A fitted model's guesses for real and hypothetical materials (not first-principles results).

| compound | symmetry | system | theory | remark | result |
|---|---|---|---|---|---|
| BaTi0.25Zr0.75O3/Pb0.5Ba0.5SnO3 heterojunction, strained to BaSnO3 (001) | - | - | an ML model of a dielectric-dependent hybrid + SOC | this method failed a lab check | electron barrier from the first layer into the second -1.26 eV |
| ordered CdTe0.5S0.5 | No. 122 | - | ML-r2SCAN+rVV10 | without LO-TO splitting | highest zone-center phonon 273 cm-1 |
| Re dissolved in Al at 800 K | - | - | ML-DFT-r2SCAN | - | free energy of segregation to grain boundaries -0.29 eV |
| In0.75Ga0.25As0.8125Sb0.1875/InP0.4375As0.5625 heterojunction, strained to In0.375Ga0.625As (001) | - | - | ML-HSE06 + SOC | this method failed a lab check | electron barrier from the first layer into the second 0.10 eV |
| platinum | No. 223 | dilute solid solution of tin | ML-DFT-r2SCAN | - | heat of solution from its element -1.37 eV |
| GaAsTe glass (atomic ratio Ga:As:Te = 16:31:53) | - | - | an ML model of a learned potential | - | density 5.25 g/cm³ |
| In2NY4 | No. 139 | - | ML-r2SCAN+rVV10 | - | formation energy -0.95 eV/atom |
| LaAu3Ga3 | Aem2 | - | ML-DFT-r2SCAN | - | plasma frequency 3.90 eV |